silver hafnium sulfide (Ag2HfS3) [Fd-3m] | ML-r2SCAN+rVV10 | valence-band separation Ev1 − Ev2: 0.00 eV
BaSrH3F [P3m1] | ML-r2SCAN | valence-band separation Ev1 − Ev2: 1.74 eV
Li4O(O2) [Fddd] | ML-r2SCAN | valence-band separation Ev1 − Ev2: 0.00 eV
BiNbO4 (bismuth niobate) [I-42d] | ML-r2SCAN | valence-band separation Ev1 − Ev2: 0.54 eV
Ba2H3Br [P-3m1] | ML-r2SCAN | valence-band separation Ev1 − Ev2: 1.67 eV
S3H4N9O3Rb [P-1] | ML-r2SCAN+rVV10 | valence-band separation Ev1 − Ev2: 0.01 eV
calcium lutetium silver telluride (CaLuAgTe3) [Pnma] | ML-r2SCAN+rVV10 | valence-band separation Ev1 − Ev2: 0.01 eV
Al4GeS4 [F-43m] | ML-r2SCAN | valence-band separation Ev1 − Ev2: 0.00 eV
C7H7IO [Pca2_1] | ML-r2SCAN+rVV10 | valence-band separation Ev1 − Ev2: 0.00 eV
Cs5SnAs2PSe19 [C2/m] | ML-r2SCAN+rVV10 | valence-band separation Ev1 − Ev2: 0.01 eV
CsK2RbGa4Cl16 [R-3] | ML-r2SCAN+rVV10 | valence-band separation Ev1 − Ev2: 0.00 eV
Cs7RbNa8Hg8S16 [C2] | ML-r2SCAN+rVV10 | valence-band separation Ev1 − Ev2: 0.01 eV
K3FCl2 [P-3m1] | ML-r2SCAN+rVV10 | valence-band separation Ev1 − Ev2: 0.00 eV
K3Rb6H4I2Br3 [R-3] | ML-r2SCAN+rVV10 | valence-band separation Ev1 − Ev2: 0.00 eV
Si13H12ClNO2 [C2/m] | ML-r2SCAN+rVV10 | valence-band separation Ev1 − Ev2: 0.02 eV
C15H15N5Sn4 [P-1] | ML-r2SCAN+rVV10 | valence-band separation Ev1 − Ev2: 0.12 eV
cesium zinc plutonium bromide (CsZn2PuBr8) [R-3] | ML-r2SCAN+rVV10 | valence-band separation Ev1 − Ev2: 0.07 eV
mercury zinc indium selenide (HgZn2In4Se9) [P1] | ML-r2SCAN+rVV10 | valence-band separation Ev1 − Ev2: 0.00 eV
cadmium aluminum tin arsenide (CdAl3SnAs5) [C222] | ML-r2SCAN+rVV10 | valence-band separation Ev1 − Ev2: 0.00 eV
silver terbium sulfide (AgTb5S8) [P-42m] | ML-r2SCAN | valence-band separation Ev1 − Ev2: 0.01 eV
RbSO2I [P2_1/m] | ML-r2SCAN | valence-band separation Ev1 − Ev2: 0.03 eV
AlSc(HTeO4)2 [Cc] | ML-r2SCAN | valence-band separation Ev1 − Ev2: 0.02 eV
indium tin selenide (In2Sn2Se5) [C2/m] | ML-r2SCAN+rVV10 | valence-band separation Ev1 − Ev2: 1.05 eV
Mg2TaAlAs2O10 [P4bm] | ML-r2SCAN | valence-band separation Ev1 − Ev2: 0.02 eV
CsCaP3O9 [Pnma] | ML-r2SCAN | valence-band separation Ev1 − Ev2: 0.00 eV
Nb3OIBr3Cl3 [P3m1] | ML-r2SCAN+rVV10 | valence-band separation Ev1 − Ev2: 0.01 eV
Ba4N2IBr [R-3m] | ML-r2SCAN+rVV10 | valence-band separation Ev1 − Ev2: 0.01 eV
La2SiTaN5 [Cmc2_1] | ML-r2SCAN | valence-band separation Ev1 − Ev2: 0.05 eV
barium nickel tungsten oxide (BaNiWO6) [P312] | ML-r2SCAN+U | valence-band separation Ev1 − Ev2: 0.21 eV
NaBiSi2O6 [C2/c] | ML-r2SCAN | valence-band separation Ev1 − Ev2: 0.14 eV
HoCd2SbO6 [R3] | ML-r2SCAN | valence-band separation Ev1 − Ev2: 0.00 eV
RbOsCl6 [R-3m] | ML-r2SCAN+rVV10 | valence-band separation Ev1 − Ev2: 0.01 eV